These calculated values have been blurred a little, so none is exact

According to approximate r2SCAN, F_i in rock-salt TaC has a rate-limiting migration barrier (in all three dimensions) of 1.98 eV. According to approximate r2SCAN, interstitially diffusing Li, q = +1 in ZnO (P63mc) (wurtzite) has a migration barrier (along [0 0 1]) of 0.54 eV. At the approximate r2SCAN level, interstitial Sn diffusion in HfSiO4 (I41/amd) (zircon-type, charge +4) shows a migration barrier (along [0 0 1]) of 1.87 eV. At the approximate r2SCAN level, Mg_Co bound to a nearest-neighbour Co vacancy in CoSi2 (Fm-3m) (fluorite-type) shows a migration barrier (in all three dimensions) of 2.84 eV. At the approximate r2SCAN level, the Sn_B-V_B pair carrying total charge -2 in BN (zinc-blende) shows a migration barrier (in all three dimensions) of 4.37 eV. According to approximate r2SCAN, the C_O-V_O pair in the 0 charge state in ZrSiO4 (I41/amd) (zircon-type) (remark: In r2SCAN a form with the empty site further from the guest, or the host further rearranged, lies up to 0.8 eV below the lowest compact form) has a migration barrier (along [1 0 0]) of 2.01 eV. According to approximate r2SCAN, Ag_i in charge state 0 in Si2N2O (Cmc21) (orthorhombic, unpaired electrons: 1) has a rate-limiting migration barrier (along [0 0 1]) of 0.69 eV. According to approximate HSE06, interstitial La diffusion in GaSb (F-43m) (zinc-blende, charge +3) has a long-range migration barrier (in all three dimensions) of 2.34 eV. According to approximate r2SCAN, the Be_In-V_In pair in the -4 charge state in bixbyite In2O3 (remark: The guest and the vacancy have formal charges of one sign, so they may repel, and be kept together only by the definition) has a long-range migration barrier (in all three dimensions) of 1.92 eV. According to approximate r2SCAN, Cu_i, q = +1 in SnO (P4/nmm) (tetragonal) has a migration barrier (within the (0 0 1) plane) of 1 eV. According to approximate r2SCAN, Au interstitial carrying total charge -1 in zinc-blende GaP has a migration enthalpy (in all three dimensions) of 1.2 eV. At the approximate r2SCAN level, the interstitial Ar atom [0] in InP (zinc-blende) shows a migration barrier (in all three dimensions) of 1.08 eV. At the approximate HSE06 level, diffusing H interstitials [+1] in TiO2 (rutile) (remark: The test that the top is a first-order saddle didn't settle) shows a migration barrier (along [0 0 1]) of 0.15 eV. According to approximate HSE06, P on Si moving with a neighbouring V_Si with charge +1 in 4H-SiC (remark: The program warned of excitonic_instability at the lowest form or on the highest hop, so an electronic state may not be the lowest; At the highest saddle the closed shell isn't the lowest electronic state; If the spin changes on the way, to 2 unpaired electrons, the barrier in r2SCAN could be as low as 5.53 eV; If the spin changes on the way, to 2 unpaired electrons, the barrier in HSE06 could be as low as 6.24 eV) has a migration barrier (within the (0 0 1) plane) of 7.06 eV. At the approximate HSE06 level, vacancy-mediated Al_Ge (V_Ge partner) [-5] in GeO2 (rutile) (remark: The guest and the vacancy have formal charges of one sign, so they may repel, and be kept together only by the definition) shows a migration enthalpy (along [1 -1 0]) of 1.73 eV. At the approximate r2SCAN level, the interstitial Ca atom in the +2 charge state in rhombohedral LaAlO3 shows a migration barrier (along [1 2 -1]) of 1.67 eV.